Machine-learning estimates, not calculations

surrogate r2SCAN+rVV10 predicts that a Ca(111)/tetragonal zirconia-type ZrO2(001) stack (remark: this method failed a lab check: a work of adhesion's change between two substrates) has a work of separation of 1.55 J/m².
surrogate r2SCAN+rVV10 predicts that Cu3Au(111) on NbC(001) (rock salt structure) (remark: this method has passed no lab check, and failed one on pairs that react) has a work of separation of 2.14 J/m².